Estimated by a model fitted to DFT

AgMg(110) on MgO(110) (rock salt structure)
functional: ML-r2SCAN+rVV10
remark: this method failed a lab check: a work of adhesion's change between two substrates
ideal work of separation: 1.67 J/m^2

hexagonal Zr(0001) on top of rhombohedral Ba3P2O8(0001)
functional: ML-r2SCAN+rVV10
remark: this method failed a lab check: work of separation
ideal work of separation: 0.76 J/m^2

cubic NbIr3(110) on top of orthorhombic NaMgF3(001)
functional: ML-r2SCAN+rVV10
remark: this method failed a lab check: work of separation
ideal work of separation: 1.35 J/m^2

rhombohedral Al2O3(0001) on top of tetragonal LaCuOSe(101)
functional: ML-r2SCAN+rVV10
ideal work of separation: 1.78 J/m^2

TiSi2(001) [Fddd] on top of cubic Li(111)
functional: ML-r2SCAN+rVV10
ideal work of separation: 1.85 J/m^2

Pnma Ni3B(001) on I4/mmm VNi3(112)
functional: ML-r2SCAN+rVV10
ideal work of separation: 5.27 J/m^2

cubic ZrO2(110) on top of tetragonal NdSF(001)
functional: ML-r2SCAN+rVV10
ideal work of separation: 0.78 J/m^2

GeO2(100) (rutile type) covered by RuAl(110)
functional: ML-r2SCAN+rVV10
remark: this method failed a lab check: a work of adhesion's change between two substrates
ideal work of separation: 1.86 J/m^2

tetragonal MnAl(001) on top of tetragonal Ta2B(001)
functional: ML-r2SCAN+rVV10
ideal work of separation: 4.76 J/m^2

cubic LaMg2(100) on top of cubic YSe(100)
functional: ML-r2SCAN+rVV10
ideal work of separation: 0.98 J/m^2

hexagonal CaAgP(0001) on top of rhombohedral Bi2Se3(0001)
functional: ML-r2SCAN+rVV10
ideal work of separation: 0.69 J/m^2

tetragonal Mn2Au(001) on top of cubic Cu15Si4(110)
functional: ML-r2SCAN+rVV10
ideal work of separation: 2.98 J/m^2